Predictions of a model fitted to DFT for real and hypothetical materials (not calculations)

Calculations on Zr(0001) in contact with Re-ended ReB2(0001) (rhenium diboride structure) with ML-r2SCAN+rVV10 (remark: this method failed a lab check) yield a reversible work per unit area to separate the interface into two free surfaces of 4.81 J m⁻².
Calculations on Ra3Ge4Te in P-4 with ML-DFT-r2SCAN yield a shear modulus of elasticity of 13.8 GPa.
Calculations on Sn4Co4ZnMg in No. 59 with ML-DFT-PBEsol yield a room-temperature resistivity of 34.4 μΩ-cm.
With ML-DFT-r2SCAN, we obtain for Cu2Sb on top of AlGaAs2(110) a specific interface energy γi of 0.76 J m⁻².
Calculations on Sb(0001) in contact with MgF2(110) (rutile structure) with ML-r2SCAN+rVV10 with HSE06 band edges yield a Schottky barrier to the conduction band of 2.87 eV.
Calculations on PtLaLi in No. 216 with ML-DFT-r2SCAN yield a shear modulus of elasticity of 16.1 GPa.
Calculations on Pt9Pd3Zn3Mn in No. 139 with ML-DFT-r2SCAN yield a shear modulus of elasticity of 70 GPa.
Calculations on BaGe6 on top of Si(111) with ML-r2SCAN with HSE06 band edges (remark: this method failed a lab check) yield a Schottky barrier to the conduction band of 0.67 eV.
Calculations on amorphous 74.2MgO·25.8Ta2O5 with ML-r2SCAN+rVV10 (remark: a learned potential made the glass) yield an elastic modulus (E) of 116 GPa.
Calculations on the (110) surface of La6P5Te in C2/m with ML-r2SCAN+rVV10 yield an E_vac − EF of 3.13 eV.
With ML-r2SCAN+rVV10, we obtain for Pb3H8OSBr2 in No. 2 a valence-band hole effective mass of 1.17 m_0.
With ML-DFT-r2SCAN, we obtain for Ba5Ga10Ag6Au9 in Cmcm a plasma frequency ωp of 3.05 eV.
With ML-r2SCAN+rVV10, we obtain for a-Zn37Sb39Se24 (remark: a learned potential made the glass) an elastic modulus (E) of 43.2 GPa.
Calculations on RhIrAg2Sm2 in No. 148 with ML-DFT-r2SCAN (remark: 4f levels left out) yield an estimated band gap of 0.00 eV.
With ML-DFT-r2SCAN, we obtain for Ca70Sc30 metallic glass (remark: a learned potential made the glass) an E_form of 0.13 eV/atom.
With ML-DFT-r2SCAN, we obtain for Cu2Sc2CaSi2 in No. 166 a plasma frequency ωp of 2.54 eV.